amorphous In62Zn20Ge18 oxide by ML-r²SCAN+rVV10 (remark: a learned potential made the glass) → formation energy -1.74 eV per atom
TlLuTe2 (thallium lutetium telluride) [R-3m], (01-12) face, from the bulk band edges by ML-HSE06 → ionization energy 4.74 eV
BaSnNbN3 (barium tin niobium nitride) [Pna21] by ML-r2SCAN → static k value 16.5
SrV2O6 (001) [Pnma] covered by Pt6Si5 (001) [P21/m] by ML-r²SCAN+rVV10 with HSE06 band edges (remark: this method failed a lab check) → electron injection barrier 0.55 eV